Estimated by a model fitted to DFT

Compound & Symmetry & Case & Theory & Remark & Result \\
\hline
3C-SiC & F$\bar{4}$3m, no. 216 & pair made of a substitutional arsenic impurity at the silicon site and a substitutional bismuth impurity at the carbon site ($\mathrm{As_{Si}}$–$\mathrm{Bi_{C}}$) & ML-predicted DFT-HSE06 & - & pair binding energy for Fermi level in the middle of the gap (> 0 is attractive) -0.45 eV \\
GaN & - & pair made of the chromium interstitial and a native gallium interstitial ($\mathrm{Cr_{i}}$–$\mathrm{Ga_{i}}$) & ML-predicted DFT-HSE06 & shallow levels aren't counted & charge-state transition level (4+/5+) referenced to the VBM 0.62 eV \\
quartz (SiO$_2$) & P3$_2$21, no. 154 & pair made of a substitutional bromine impurity at the oxygen site and the fluorine interstitial ($\mathrm{Br_{O}}$–$\mathrm{F_{i}}$) & ML-estimated DFT-HSE06 & - & pair binding energy for $\mathrm{Br_{O}}$[1+] + $\mathrm{F_{i}}$[1-] ⇌ ($\mathrm{Br_{O}}$-$\mathrm{F_{i}}$)[0] (> 0 is attractive) 2.19 eV \\
Al$_2$O$_3$ & C2/m, no. 12 & aluminum-vacancy-assisted migration of aluminum-site sodium, θ-phase, -5 charge state & ML-predicted DFT-HSE06 & - & migration barrier 2.71 eV \\
Ge & Fd-3m & Ta migration by the vacancy mechanism, diamond-cubic, on Ge's site, paired with a vacancy of Ge, charge -2 & ML-predicted DFT-HSE06 & - & migration barrier 1.51 eV \\
monoclinic HfO$_2$ & P2$_1$/c, no. 14 & pair made of the copper interstitial and the copper interstitial ($\mathrm{Cu_{i}}$–$\mathrm{Cu_{i}}$) & ML-DFT-HSE06 & shallow levels aren't counted & charge-state transition level (3+/4+) referenced to the VBM 1.85 eV \\
InGaZnO$_4$ & P2/m, no. 10 & pair made of a substitutional calcium impurity at the zinc site and a substitutional magnesium impurity at the indium site ($\mathrm{Ca_{Zn}}$–$\mathrm{Mg_{In}}$), alloy with ordered site occupancy & estimated DFT-HSE06 & - & pair binding energy for $\mathrm{Ca_{Zn}}$[0] + $\mathrm{Mg_{In}}$[1-] ⇌ ($\mathrm{Ca_{Zn}}$-$\mathrm{Mg_{In}}$)[1-] (> 0 is attractive) 0.04 eV \\
bixbyite In$_2$O$_3$ & - & pair made of a substitutional barium impurity at the indium site and the fluorine interstitial ($\mathrm{Ba_{In}}$–$\mathrm{F_{i}}$) & surrogate DFT-HSE06 & shallow levels aren't counted & charge-state transition level (1-/0) referenced to the VBM 1.01 eV \\
ZnO & - & $\mathrm{Lu_{i}}$ diffusion, +3 charge state & ML-predicted DFT-r2SCAN & - & migration barrier 1.17 eV \\
ceria (CeO$_2$) & - & pair made of a substitutional scandium impurity at the cerium site and the hydrogen interstitial ($\mathrm{Sc_{Ce}}$–$\mathrm{H_{i}}$) & surrogate DFT-HSE06 & - & pair binding energy for $\mathrm{Sc_{Ce}}$[1-] + $\mathrm{H_{i}}$[1+] ⇌ ($\mathrm{Sc_{Ce}}$-$\mathrm{H_{i}}$)[0] (> 0 is attractive) 0.66 eV \\
β-Ga2O3 & C2/m & Li on Ga's site next to Re on Ga's site & surrogate DFT-HSE06 & - & pair binding energy for neutral defects (> 0 is attractive) 5.03 eV \\
h-BN & P6$_3$/mmc, no. 194 & pair made of the fluorine interstitial and the vanadium interstitial & ML-predicted DFT-HSE06 & shallow levels aren't counted & charge-state transition level (1-/0) referenced to the VBM 5.19 eV \\
BeO & P6$_3$mc, no. 186 & $\mathrm{Ru_{i}}$ diffusion, wurtzite, +2 charge state & estimated DFT-r2SCAN & - & migration barrier 2.63 eV \\
hexagonal La2O3 & P-3m1 & N on O's site next to N on O's site & ML-predicted DFT-HSE06 & - & pair binding energy for $\mathrm{N_{O}}$[2+] + $\mathrm{N_{O}}$[4+] ⇌ ($\mathrm{N_{O}}$-$\mathrm{N_{O}}$)[6+] (> 0 is attractive) 1.6 eV \\
HfZrO4 & Pc & Fe on Hf's site next to a vacancy of Zr, an ordered alloy & surrogate DFT-HSE06 & - & pair binding energy for $\mathrm{Fe_{Hf}}$[0] + $\mathrm{Va_{Zr}}$[0] ⇌ ($\mathrm{Fe_{Hf}}$-$\mathrm{Va_{Zr}}$)[0] (> 0 is attractive) 0.54 eV \\
rhombohedral LaAlO$_3$ & R$\bar{3}$c, no. 167 & pair made of a vacant lanthanum site and the iron interstitial ($\mathrm{Va_{La}}$–$\mathrm{Fe_{i}}$) & surrogate DFT-HSE06 & - & pair binding energy for $\mathrm{Va_{La}}$[3-] + $\mathrm{Fe_{i}}$[1+] ⇌ ($\mathrm{Va_{La}}$-$\mathrm{Fe_{i}}$)[2-] (> 0 is attractive) 1.89 eV \\
2H-WSe$_2$ & - & pair made of the copper interstitial and the copper interstitial ($\mathrm{Cu_{i}}$–$\mathrm{Cu_{i}}$) & estimated DFT-HSE06 & shallow levels aren't counted & charge-state transition level (0/1+) referenced to the VBM 0.97 eV \\
rutile TiO2 & P42/mnm & Se on O's site next to interstitial C & ML-predicted DFT-HSE06 & shallow levels aren't counted & charge-state transition level (2+/4+) referenced to the VBM 2.24 eV \\
CoSi$_2$ & Fm$\bar{3}$m, no. 225 & silicon-vacancy-assisted migration of silicon-site gallium, fluorite-type & surrogate DFT-r2SCAN & - & migration barrier 1.94 eV \\
ZnSe & - & $\mathrm{Ta_{i}}$ diffusion, +3 charge state & surrogate DFT-HSE06 & - & migration barrier 1.29 eV \\
GaAs & - & pair made of a substitutional strontium impurity at the gallium site and the vanadium interstitial & surrogate DFT-HSE06 & - & pair binding energy for $\mathrm{Sr_{Ga}}$[1-] + $\mathrm{vanadium_{i}}$[1+] ⇌ ($\mathrm{Sr_{Ga}}$-$\mathrm{vanadium_{i}}$)[0] (> 0 is attractive) 0.61 eV \\
TiSi$_2$ & Fddd, no. 70 & silicon-vacancy-assisted migration of silicon-site sulfur, C54 & ML-DFT-r2SCAN & - & migration barrier 0.97 eV \\
beta-Si$_3$N$_4$ & P6$_3$/m, no. 176 & pair made of a substitutional indium impurity at the silicon site and a substitutional tin impurity at the silicon site ($\mathrm{In_{Si}}$–$\mathrm{Sn_{Si}}$) & ML-predicted DFT-HSE06 & - & pair binding energy for neutral defects (> 0 is attractive) -0.02 eV \\
AlN & - & pair made of a substitutional silicon impurity at the nitrogen site and the sodium interstitial ($\mathrm{Si_{N}}$–$\mathrm{Na_{i}}$) & ML-DFT-HSE06 & - & pair binding energy for $\mathrm{Si_{N}}$[1+] + $\mathrm{Na_{i}}$[1+] ⇌ ($\mathrm{Si_{N}}$-$\mathrm{Na_{i}}$)[2+] (> 0 is attractive) -0.07 eV \\
α-quartz GeO$_2$ & - & pair made of a substitutional lithium impurity at the germanium site and a substitutional niobium impurity at the germanium site ($\mathrm{Li_{Ge}}$–$\mathrm{Nb_{Ge}}$) & ML-estimated DFT-HSE06 & shallow levels aren't counted & charge-state transition level (2-/1-) referenced to the VBM 2.9 eV \\
Si & - & pair made of arsenic on a lattice site and the chromium interstitial ($\mathrm{As_{Si}}$–$\mathrm{Cr_{i}}$) & ML-estimated DFT-HSE06 & - & pair binding energy for Fermi level in the middle of the gap (> 0 is attractive) -0.41 eV \\
CaF$_2$ & Fm$\bar{3}$m, no. 225 & pair made of a substitutional nitrogen impurity at the fluorine site and a native fluorine interstitial ($\mathrm{N_{F}}$–$\mathrm{F_{i}}$) & ML-predicted DFT-HSE06 & - & pair binding energy for $\mathrm{N_{F}}$[3+] + $\mathrm{F_{i}}$[1+] ⇌ ($\mathrm{N_{F}}$-$\mathrm{F_{i}}$)[4+] (> 0 is attractive) 1.72 eV \\
InGaAs$_2$ & P$\bar{4}$m2, no. 115 & $\mathrm{W_{i}}$ diffusion, ordered zinc-blende, +2 charge state & ML-DFT-HSE06 & - & migration barrier 1.04 eV \\